# Neural-network predictions for known or invented materials

Calculations on Mo8WTa2(31-2) (space group C2/m) with ML-DFT (r2SCAN) yield a surface energy σ of 3.14 J m⁻².

Calculations on the (100) surface plane of calcium silicon nitride (CaSiN2) (space group P4_12_12) with ML-DFT (r2SCAN) yield a surface energy σ of 1.58 J m⁻².

Calculations on ReW3Cr2(0001) (space group R-3m) with ML-DFT (r2SCAN) yield a surface energy σ of 3.42 J m⁻².

With ML-r²SCAN+rVV10, we obtain for Al8ScBN10(10-1) (space group Cm) a surface energy σ of 2.15 J m⁻².

Calculations on Cs4PH2Br3(010) (space group Fmm2) with ML-DFT (r2SCAN) yield a surface energy σ of 0.12 J m⁻².

With ML-DFT (r2SCAN), we obtain for C6H11NO(110) (space group C2/c) a surface energy σ of 0.05 J m⁻².

With ML-DFT (r2SCAN), we obtain for the (103) surface plane of cadmium silicon diphosphide (CdSiP2) (space group I-42d) a surface energy σ of 0.95 J m⁻².

Calculations on Al4Nb2Mn(112) (space group I4/mmm) with ML-DFT (r2SCAN) yield a surface energy σ of 1.90 J m⁻².